the MgS$_{1-x}$Se$_x$ (x = 0.4375)/Al$_{0.25}$Ga$_{0.75}$As$_{0.625}$P$_{0.375}$ heterojunction (substrate: GaAs(001)) was studied in ML-HSE06 with spin–orbit coupling (remark: this method failed a lab check), where its electron barrier from MgS$_{0.5625}$Se$_{0.4375}$ into Al$_{0.25}$Ga$_{0.75}$As$_{0.625}$P$_{0.375}$ equals -0.07 eV. Within ML-HSE06 with spin–orbit coupling, the In$_x$Ga$_{1-x}$Sb (x = 0.1875)/In$_x$Al$_{1-x}$Sb (x = 0.4375) heterojunction (substrate: CdSe$_{0.625}$Te$_{0.375}$(001)) (remark: this method failed a lab check) is found to have an electron barrier from In$_{0.1875}$Ga$_{0.8125}$Sb into In$_{0.4375}$Al$_{0.5625}$Sb of 0.62 eV. In0.6875Al0.3125P0.625Sb0.375/In0.625Al0.375As0.3125P0.6875 on InP(001) was studied in ML-HSE06 with spin–orbit coupling (remark: this method failed a lab check), where its electron barrier from In$_{0.6875}$Al$_{0.3125}$P$_{0.625}$Sb$_{0.375}$ into In$_{0.625}$Al$_{0.375}$As$_{0.3125}$P$_{0.6875}$ equals -0.05 eV. Within ML-HSE06 with spin–orbit coupling, the In$_x$Ga$_{1-x}$P (x = 0.8125)/Ge$_{1-x}$Sn$_x$ (x = 0.125) heterojunction (substrate: In$_{0.625}$Al$_{0.0625}$Ga$_{0.3125}$As$_{0.625}$P$_{0.375}$(001)) (remark: this method failed a lab check) is found to have an electron barrier from In$_{0.8125}$Ga$_{0.1875}$P into Ge$_{0.875}$Sn$_{0.125}$ of -0.28 eV.